Formula, Method, Remark, Threshold shift [V]
amorphous SiO2–HfO2 dielectric stack incorporating a layer of Lu–Nb–O with cation fractions of 50% Lu and 50% Nb, ML-r2SCAN meta-GGA, a learned potential made the glass; this method failed a lab check; the HfO2 is largely crystalline, -0.066
amorphous SiO2–HfO2 dielectric stack incorporating a layer of Sr–Ra–O with cation fractions of 50% Sr and 50% Ra, ML-r2SCAN meta-GGA, a learned potential made the glass; this method failed a lab check; the HfO2 is largely crystalline, -1.192
amorphous SiO2–HfO2 dielectric stack incorporating a layer of Rb–U–O with cation fractions of 50% Rb and 50% U, ML-r2SCAN meta-GGA, a learned potential made the glass; this method failed a lab check; the HfO2 is largely crystalline, -0.867
"amorphous SiO2/HfO2 with an oxide layer of Mo, at 3.6×10¹⁴ cations/cm²", ML-r2SCAN meta-GGA, a learned potential made the glass; this method failed a lab check; the HfO2 is largely crystalline, -0.245
amorphous SiO2–HfO2 dielectric stack incorporating a layer of Tb–Ta–O with cation fractions of 75% Tb and 25% Ta, ML-r2SCAN meta-GGA, a learned potential made the glass; this method failed a lab check; the HfO2 is largely crystalline, -0.288
amorphous SiO2/HfO2 with an oxide layer of 50% Sc and 50% W, ML-r2SCAN meta-GGA, a learned potential made the glass; this method failed a lab check; the HfO2 is largely crystalline, -0.140
"amorphous SiO2/HfO2 with an oxide layer of Po, at 10.9×10¹⁴ cations/cm²", ML-r2SCAN meta-GGA, a learned potential made the glass; this method failed a lab check; the HfO2 is largely crystalline, -0.844
amorphous SiO2–HfO2 dielectric stack incorporating a layer of Mg–Mo–O with cation fractions of 50% Mg and 50% Mo, ML-r2SCAN meta-GGA, a learned potential made the glass; this method failed a lab check; the HfO2 is largely crystalline, -0.234